Properties predicted by machine learning for real and hypothetical materials:

MgBeSn₂As₄ (magnesium beryllium tin arsenide) (space group No. 82), Bi atom occupying a Sn lattice site (Bi_Sn) | ML-r2SCAN+rVV10 with HSE06 band edges (remark: further charges may be stable) | ε(0/+1) − Ev 0.72 eV
MgTi₂O₂(PO₄)₂ (space group No. 14), H in an interstitial position (Hᵢ) | ML-hybrid DFT (HSE06) (remark: further charges may be stable) | ε(0/+1) − Ev 3.73 eV